{"compound": "trigonal SiCl2S3O14", "space_group": "#150", "method": "ML-rev-vdW-DF2", "formation energy per atom [eV/atom]": -1.05}